Neural-network predictions

formula  functional  remark  estimated Eg (Tauc) [eV]
a-Sr–Ga–Si–As (55 at.% Sr, 22 at.% Ga, 15 at.% Si and 8 at.% As)  ML-r2SCAN with HSE06's shift  a learned potential made the glass; this method failed a lab check  1.78
melt-quenched amorphous Si0.59Al0.27Zr0.14Ox  ML-r2SCAN with HSE06's shift  a learned potential made the glass; this method failed a lab check  5.82